Task: estimate the ML-r2SCAN+rVV10 with HSE06 band edges result for Sb replacing S in SiGe₂S₆ (R3) (at the chemical potential limit most favorable to the defect) (remark: further charges may be stable).
Answer: defect formation energy with EF halfway between the VBM and CBM 1.68 eV

Task: estimate the ML-r2SCAN+rVV10 with HSE06 band edges result for Al replacing Ge in K₂GeSe₃ (P1̄) (at the chemical potential limit most favorable to the defect) (remark: further charges may be stable).
Answer: defect formation energy with EF halfway between the VBM and CBM 0.38 eV